Estimates for ideal, clean interfaces

VP(10-10) (P63/mmc)/ZrMo2O8(11-1) (C2/c) stack by surrogate r²SCAN+rVV10 (remark: this method failed a lab check: work of separation) -> work per unit area to separate the interface into two free surfaces 0.94 J/m²
Cmcm CrB(010) on P4/mbm V3B2(100) by surrogate r²SCAN+rVV10 -> work per unit area to separate the interface into two free surfaces 6.46 J/m²
Fm-3m Cu(111) on Fm-3m Li2S(110) by surrogate r²SCAN+rVV10 (remark: this method failed a lab check: work of separation) -> work per unit area to separate the interface into two free surfaces 1.01 J/m²
Mo3Ge(100) (Pm-3n)/SmRh(100) (Pm-3m) stack by surrogate r²SCAN+rVV10 -> work per unit area to separate the interface into two free surfaces 4.91 J/m²
LiPb(11-20) (R-3m)/Ba2ZnSb2(010) (Ibam) stack by surrogate r²SCAN+rVV10 (remark: this method failed a lab check: work of separation) -> work per unit area to separate the interface into two free surfaces 0.63 J/m²
HfB2(10-11) (P6/mmm)/Tc(10-11) (P63/mmc) stack by surrogate r²SCAN+rVV10 -> work per unit area to separate the interface into two free surfaces 5.23 J/m²
Hf(0001) on ZrO2(001) (baddeleyite structure) by surrogate r²SCAN+rVV10 (remark: this method failed a lab check: a work of adhesion's change between two substrates) -> reversible work per unit area to separate the interface into two free surfaces 2.78 J/m²
YIr2(110) (Fd-3m)/Ti2AlC(0001) (P63/mmc) stack by surrogate r²SCAN+rVV10 -> work per unit area to separate the interface into two free surfaces 4.86 J/m²
HoTl(110) (Pm-3m)/IrO2(110) (P42/mnm) stack by surrogate r²SCAN+rVV10 -> work per unit area to separate the interface into two free surfaces 4.21 J/m²
Ti2AlC(0001) (P63/mmc)/PtS(100) (P42/mmc) stack by surrogate r²SCAN+rVV10 (remark: this method failed a lab check: work of separation) -> work per unit area to separate the interface into two free surfaces 3.82 J/m²
YB2(10-11) (P6/mmm)/IrSb3(110) (Im-3) stack by surrogate r²SCAN+rVV10 (remark: this method failed a lab check: work of separation) -> work per unit area to separate the interface into two free surfaces 2.27 J/m²
PrHg(110) (Pm-3m)/TiGa3(112) (I4/mmm) stack by surrogate r²SCAN+rVV10 -> work per unit area to separate the interface into two free surfaces 2.06 J/m²
BaGeO3(001) (P212121)/Sr3P4(010) (Fdd2) stack by surrogate r²SCAN+rVV10 -> work per unit area to separate the interface into two free surfaces 0.65 J/m²
B13C2(0001) (R-3m)/TbAs(100) (Fm-3m) stack by surrogate r²SCAN+rVV10 -> work per unit area to separate the interface into two free surfaces 2.05 J/m²
Ti3Al(10-10) (P63/mmc)/BaMoO4(101) (I41/a) stack by surrogate r²SCAN+rVV10 (remark: this method failed a lab check: work of separation) -> work per unit area to separate the interface into two free surfaces 2.06 J/m²
BP(100) (F-43m)/ZnSb2O6(100) (P42/mnm) stack by surrogate r²SCAN+rVV10 -> work per unit area to separate the interface into two free surfaces 3.5 J/m²
TaN(100) (Fm-3m)/PtSn(10-11) (P63/mmc) stack by surrogate r²SCAN+rVV10 -> work per unit area to separate the interface into two free surfaces 2.1 J/m²
TaNi2(110) (I4/mmm)/ZrSe2(0001) (P-3m1) stack by surrogate r²SCAN+rVV10 (remark: this method failed a lab check: work of separation) -> work per unit area to separate the interface into two free surfaces 1.33 J/m²
TiSe(10-10) (P63/mmc)/ZnAs(100) (Pbca) stack by surrogate r²SCAN+rVV10 (remark: this method failed a lab check: work of separation) -> work per unit area to separate the interface into two free surfaces 0.81 J/m²
K(100) (Im-3m)/LuS(100) (Fm-3m) stack by surrogate r²SCAN+rVV10 -> work per unit area to separate the interface into two free surfaces 0.34 J/m²
Cr(110) on C(110) (diamond structure) by surrogate r²SCAN+rVV10 (remark: this method failed its lab check) -> reversible work per unit area to separate the interface into two free surfaces 5.85 J/m²
Hf3AlN(010) (Cmcm)/BeTe(110) (F-43m) stack by surrogate r²SCAN+rVV10 (remark: this method failed a lab check: work of separation) -> work per unit area to separate the interface into two free surfaces 2.01 J/m²
Na(110) on Li3PO4(110) (lithiophosphate structure) by surrogate r²SCAN+rVV10 (remark: this method failed a lab check: a work of adhesion's change between two substrates) -> reversible work per unit area to separate the interface into two free surfaces 0.37 J/m²
TbAs(100) (Fm-3m)/CuAu(101) (P4/mmm) stack by surrogate r²SCAN+rVV10 -> work per unit area to separate the interface into two free surfaces 1.67 J/m²
TiSi(001) (Pnma)/Ni(111) (Fm-3m) stack by surrogate r²SCAN+rVV10 -> work per unit area to separate the interface into two free surfaces 3.76 J/m²
Fd-3m Si(111) on R-3m SrCN2(11-20) by surrogate r²SCAN+rVV10 -> work per unit area to separate the interface into two free surfaces 1.39 J/m²
HfIr3(111) (Pm-3m)/YIr2(111) (Fd-3m) stack by surrogate r²SCAN+rVV10 -> work per unit area to separate the interface into two free surfaces 4.87 J/m²
LaAlO3(01-12) (R-3c)/RbLaO2(10-14) (R-3m) stack by surrogate r²SCAN+rVV10 -> work per unit area to separate the interface into two free surfaces 0.98 J/m²
Zn(0001) on anti-rutile-structured Ti2N(101) by surrogate r²SCAN+rVV10 (remark: this method has passed no lab check, and failed one on pairs that react) -> reversible work per unit area to separate the interface into two free surfaces 2.53 J/m²
Pnnm Pd2B(010) on I-42m V3S(110) by surrogate r²SCAN+rVV10 -> work per unit area to separate the interface into two free surfaces 2.81 J/m²
ScTaO4(010) (P2/c)/MgTa2O6(101) (P42/mnm) stack by surrogate r²SCAN+rVV10 -> work per unit area to separate the interface into two free surfaces 1.35 J/m²
CoSn(10-10) (P6/mmm)/Ag2ZnSiS4(010) (Pc) stack by surrogate r²SCAN+rVV10 (remark: this method failed a lab check: work of separation) -> work per unit area to separate the interface into two free surfaces 1.16 J/m²